Approximate values from a learned model for real and hypothetical materials (not first-principles results)

crystal; symmetry; functional; workfunction [eV]
Ca2Ga3Si5(021) surface; Ibam; ML-r²SCAN; 3.94
ZrIn(130) surface; Cmcm; ML-PBEsol; 4.22